Surrogate-model predictions

MoP(10-11) covered by Pd(100)
functional: ML-r²SCAN+rVV10
separation work: 4 J m⁻²

F-43m InAs(110) on P42/mnm FeGa3(101)
functional: ML-r²SCAN+rVV10
separation work: 1.87 J m⁻²

Cmcm InVO4(010) on P3121 Te(10-10)
functional: ML-r²SCAN+rVV10
separation work: 0.47 J m⁻²

In(110) covered by SrHg(110)
functional: ML-r²SCAN+rVV10
separation work: 1.35 J m⁻²

ZrMo2(111) covered by Ti(0001)
functional: ML-r²SCAN+rVV10
separation work: 5.28 J m⁻²

Li3Sb(110) covered by IrO2(110)
functional: ML-r²SCAN+rVV10
remark: this method failed a lab check: work of separation
separation work: 3.03 J m⁻²

MoN(11-20) covered by AuSn(0001)
functional: ML-r²SCAN+rVV10
separation work: 2.24 J m⁻²

Ba4Sb2O(101) covered by BaCO3(001)
functional: ML-r²SCAN+rVV10
separation work: 0.62 J m⁻²

SrCuAs(10-12) covered by TiNiSn(110)
functional: ML-r²SCAN+rVV10
separation work: 2.21 J m⁻²

tetragonal GeO2(100) covered by MgPd(111)
functional: ML-r²SCAN+rVV10
remark: this method failed a lab check: work of separation
separation work: 1.54 J m⁻²

Cmcm CaTi2O4(001) on Pnma Ru4Si3(010)
functional: ML-r²SCAN+rVV10
separation work: 2.15 J m⁻²

CaNb2O4(010) covered by TmTl(111)
functional: ML-r²SCAN+rVV10
remark: this method failed a lab check: work of separation
separation work: 1.66 J m⁻²